# Surrogate-model predictions for known or invented materials (not calculations)

We ran ML-r2SCAN on the (130) surface of ZrNiGa2 (space group Cmcm) and found that its meta-GGA (r2SCAN) adsorption energy for *H is -0.69 eV.
We ran ML-r2SCAN on the B₃O₃S₈ScTa₂(010) surface (space group Cc) and found that its NH₃ adsorption energy (r2SCAN) is -1.66 eV.
When the (001) surface of Zn3RhSi3 (space group Pnma) is calculated with ML-RPBE, the hydrogen adsorption energy calculated with the RPBE functional is -0.08 eV.
We ran ML-r2SCAN on the Ga₂Ge₆Ir₇Mg(001) surface (space group Pmmm) and found that its meta-GGA (r2SCAN) adsorption energy for *F is -1.16 eV.